Approximate values from a learned model for real and hypothetical materials:

[ML-r2SCAN + SOC] LiAgCaI4 in Imma: valence-band spin-splitting coefficient α = 0.0000 eV Å
[ML-r2SCAN + SOC] CsLiThBr₆ (cesium lithium thorium bromide) in P3̄1c, trigonal: valence-band spin-splitting coefficient α = 0.0000 eV Å
[ML-r2SCAN + SOC] BaMgHf₂O₆ (barium magnesium hafnium oxide) in R3̄, rhombohedral: valence-band spin-splitting coefficient α = 0.0000 eV Å
[ML-r2SCAN + SOC] CaMgTe₂ (calcium magnesium telluride) in P4/mmm, tetragonal: valence-band spin-splitting coefficient α = 0.0000 eV Å
[ML-r2SCAN + SOC] silver gallium selenide in Cm, monoclinic: valence-band spin-splitting coefficient α = 0.3030 eV Å
[ML-r2SCAN + SOC] K₂LiCoH₆ (potassium lithium cobalt hydride) in Fm3̄m, cubic: valence-band spin-splitting coefficient α = 0.0000 eV Å
[ML-r2SCAN + SOC] cesium metaphosphate in Pm3̄m, cubic: valence-band spin-splitting coefficient α = 0.0000 eV Å
[ML-r2SCAN + SOC] Si₁₄H₃₄N₄O₄ in P1̄, triclinic: valence-band spin-splitting coefficient α = 0.0000 eV Å
[ML-r2SCAN + SOC] SrCd₃Br₈ (strontium cadmium bromide) in R3̄m, rhombohedral: valence-band spin-splitting coefficient α = 0.0000 eV Å
[ML-r2SCAN + SOC] W₂O₄(P₂O₇) in Pnma, orthorhombic: valence-band spin-splitting coefficient α = 0.0000 eV Å
[ML-r2SCAN + SOC] Mo₁₆H₁₀TlF₆N₄O₂Sb in P1̄, triclinic: valence-band spin-splitting coefficient α = 0.0000 eV Å
[ML-r2SCAN + SOC] Ba3SbAs in Pnma: valence-band spin-splitting coefficient α = 0.0000 eV Å